Estimates, from a fitted model

Table. ML-estimated Debye temperature Θ_D [K].
Pd3Bi7 is 143
Cu4 Ir3 O10 is 351
As2 Cs1 Ni2 is 194
Cr3 O2 P2 Sr2 is 370
Ag1 Tl2 is 112
RhPd0.02Ni0.98P is 395
Co2 O2 Ta1 is 411
Bi0.06Sb0.94 is 195
Hg1.6Sn0.4Au is 118
Ag3 O6 Sb1 Sr2 is 283
LaGeIr is 207
BaPtAs is 203
B2 Nb1 Os2 is 418
Cd2 Sc1 is 261
EuSnAg2S4 is 189
Hf1 Ni2 V1 is 250